Rough figures, taken from calculations and perturbed at random

## baddeleyite-type HfO2, complex of carbon on the oxygen site and a nitrogen atom occupying an oxygen site
approximate HSE06 results
remark: a level of C_O–N_O may be missing
charge-conserving binding energy for C_O(+4) + N_O(-1) → C_O–N_O(+3): 3.44 eV

## ZrO2 [P21/c], Nb migration by the vacancy mechanism, monoclinic, on Zr's site, paired with a vacancy of Zr, charge -3
approximate HSE06 results
activation energy for migration (along [0 0 1]): 3.24 eV

## α-quartz SiO2, vacant O site next to C substituting for O
approximate HSE06 results
remark: C_O–v_O(-2) has rearranged away from the named sites
binding energy associated with C_O(-2) + v_O(0) → C_O–v_O(-2): 1.37 eV

## Si, In_Si–V_Si pair in charge state 0, diamond-cubic, unpaired electrons: 1
approximate r2SCAN results
migration barrier (in all three dimensions): 2.29 eV